ML estimates for possibly hypothetical materials (not first-principles results).

Within ML-r2SCAN, AlTaCo2 [Fm-3m, cubic] is found to have a ħω_p of 3.24 eV.
Ni4P3S5 [R3, rhombohedral] was studied in ML-r2SCAN, where its predicted band gap equals 0.00 eV.
the interface of Hg0.125Zn0.5Mg0.375S0.6875Se0.3125 with In0.125Ga0.875As0.25P0.75 grown on GaAs(001) was studied in ML-HSE06 with spin–orbit coupling (remark: this method failed a lab check), where its valence band lineup (first layer measured from the second layer) equals -1.15 eV.
Within ML-r2SCAN+rVV10, BiGa2P [P-4m2, tetragonal] is found to have a shear modulus μ of 35.9 GPa.
NbInF6 [Fm-3m, cubic] was studied in ML-r2SCAN, where its hole mass equals 1.25 m0.
Within ML-r2SCAN, Rb3CO3F [P-1, triclinic] is found to have a shear modulus μ of 10.7 GPa.
Within ML-r2SCAN+rVV10, the PtCoO2 (0001)/aluminum phosphide (111)A interface (remark: this method failed a lab check) is found to have an ideal work of separation of 4.46 J/m^2.
Ag2SrSiTe3S [I-4, tetragonal] was studied in ML-HSE06, where its ε∞ equals 7.28.
WLi7O8 [Fdd2, orthorhombic] was studied in ML-PBEsol, where its predicted band gap equals 0.03 eV.
In0.125Al0.3125Ga0.5625N/In0.375Al0.625N on Al0.0625Ga0.9375N(0001) was studied in ML-HSE06 with spin–orbit coupling (remark: this method failed a lab check), where its valence band lineup (first layer measured from the second layer) equals -0.13 eV.
Within ML-r2SCAN, a largely disordered PtZr/amorphous hafnium oxide gate stack (remark: a learned potential made the glass; this method failed a lab check) is found to have a WF_eff of 3.67 eV.
Within ML-HSE06 with spin–orbit coupling, the interface of In0.25Ga0.75As0.6875Sb0.3125 with In0.5Al0.5As0.75Sb0.25 grown on In0.875Al0.125As(001) (remark: this method failed a lab check) is found to have a conduction band lineup (second layer measured from the first layer) of 0.41 eV.